1. F2I6KrO15S6 (R3, no. 146): ML-r2SCAN+rVV10 shear modulus 7 GPa
2. lutetium manganese germanide (LuMnGe2) (Pbam, no. 55), (110) surface plane: ML-DFT-r2SCAN work function 3.9 eV
3. Hg3I3Sb2Tl (Pbcm, no. 57): ML-r2SCAN+rVV10 hole mass 0.4 m_e
4. nickel tantalum molybdenum oxide (Ni6Ta2Mo2O17) (R32, no. 155): ML-r2SCAN+U (remark: without LO-TO splitting) highest zone-center phonon 942 cm⁻¹